These calculated values have been blurred a little, so none is exact.

The approximate r2SCAN data give the interface segregation energy with respect to a bulk-like site in Si$_{0.25}$Ge$_{0.75}$ for B in place of Ge or Si at the interface of Ge on Si0.25Ge0.75(001) (1.59×10¹⁴ per cm²) (remark: the alloy is an ordered stand-in) as -0.1 eV.
Applied to Mg incorporated on Al or Ga sites at the AlN/GaN(0001) heterojunction interface (2.85×10¹⁴ per cm²), approximate r2SCAN gives the interface segregation energy with respect to a bulk-like site in GaN as -0.06 eV.
What does approximate r²SCAN+rVV10 with HSE06 band edges give for the hole barrier from Zn$_{2}$SnO$_{4}$ into ScNiBi of orthorhombic Zn$_{2}$SnO$_{4}$(100) [spinel (110)] grown on cubic ScNiBi(110)? -2.5 eV.
Q: What is the approximate HSE06 E$_{seg}$ (from bulk Ge) for interstitial H at the GaAs/Ge(001) interface (1.55×10¹⁴ per cm²) (remark: another sort of site lies lower)? A: -0.2 eV.
The approximate HSE06 with spin–orbit coupling result for the electron barrier from Cd$_{0.9375}$Mg$_{0.0625}$S$_{0.5}$Se$_{0.5}$ into Hg$_{0.25}$Mg$_{0.75}$S$_{0.625}$Te$_{0.375}$ of the interface of Cd$_{0.9375}$Mg$_{0.0625}$S$_{0.5}$Se$_{0.5}$ with Hg$_{0.25}$Mg$_{0.75}$S$_{0.625}$Te$_{0.375}$, pseudomorphic on MgSe$_{0.8125}$Te$_{0.1875}$(001) is about 0.38 eV.
System: Cu(001) on ZnF2(110) (rutile structure) (remark: this method failed a lab check: a work of adhesion's change between two substrates); functional: approximate r²SCAN+rVV10; ideal work of separation (W$_{sep}$): 1.0 J m⁻².
Approximate r2SCAN puts the interface segregation energy with respect to a bulk-like site in GaN for the In$_{0.25}$Ga$_{0.75}$N/GaN(0001) heterostructure with an interfacial N atom replaced by Sb (2.85×10¹⁴ per cm²) at -0.56 eV.
Going by approximate r2SCAN, the segregation energy normalized by the number of defects for a Σ5(310) grain boundary in Co with S at interstitial site 1 and B at interstitial site 3 should be -1.77 eV.
Using approximate HSE06, we find that the binding energy E$_{b}$ (neutral pair from neutral constituents, energy cost of separating the pair) for a pair made of a Ta-on-Sn substitution and a missing Sn atom in cassiterite (SnO$_{2}$) (remark: the host may rearrange around Ta_Sn–v_Sn(0); Ta_Sn–v_Sn can rearrange into a lower defect; v_Sn(0) can rearrange into a lower defect; the host may rearrange around v_Sn(0); v_Sn can rearrange into a lower defect) is about 2.76 eV.
Next is cubic CoSi(100) covered by NaCl-type TbAs(100), where approximate r²SCAN+rVV10 puts the separation work at 1.45 J m⁻².
For reference, the approximate PBE0 (4-/3-) level relative to the valence band maximum for a pair made of a Be-on-Ga substitution and a missing Ga atom in beta-Ga$_{2}$O$_{3}$ (remark: Be_Ga–v_Ga(-4) may not be converged; Be_Ga–v_Ga can rearrange into a lower defect) is 2.7 eV.
The table lists the approximate HSE06 interface segregation energy with respect to a bulk-like site in GaAs for Zn incorporated on Ga or In sites at the In$_{0.25}$Ga$_{0.75}$As/GaAs(001) heterojunction interface (1.56×10¹⁴ per cm²) as about -0.1 eV.
For He migration by the interstitial mechanism in Ge (Fd-3m, diamond-cubic, charge 0), approximate r2SCAN gives the E$_{m}$ (3D) as about 0.89 eV.
Using approximate HSE06, we find that the metastable (4+/5+) level's depth below the conduction band minimum for a pair made of a C-on-O substitution and a Ge-on-Ga substitution in β-Ga$_{2}$O$_{3}$ (remark: C_O–Ge_Ga(+5) may not be converged; the host may rearrange around C_O–Ge_Ga(+5)) is about 1.78 eV.
For S substituting for Ge in plane 3 (site 7, 2 Ge and 2 Si neighbors) at the a-Ti$_{0.50}$(Si,Ge)0.50/Si$_{0.5}$Ge$_{0.5}$ interface, wide sample 1, the E$_{seg}$ relative to the bulk expected from approximate r²SCAN (VASP, relaxed, force limit: 0.01) is about -1.57 eV.
The entry for the HfSeS/PdSe$_{2}$ vdW heterojunction records the approximate r²SCAN+rVV10 with HSE06 band edges electron barrier from PdSe$_{2}$ into HfSeS as about -0.83 eV.
If approximate HSE06 is used for interstitial Cu at the In$_{0.5}$Al$_{0.5}$As/In$_{0.5}$Ga$_{0.5}$As(001) interface (1.44×10¹⁴ per cm²), the resulting interface segregation energy with respect to a bulk-like site in In$_{0.5}$Ga$_{0.5}$As is 0.1 eV.
The work of adhesion W$_{adh}$ for rigid separation that approximate r²SCAN+rVV10 assigns to an Au(110) contact to monolayer PdSe$_{2}$ is 1.4 J m⁻².
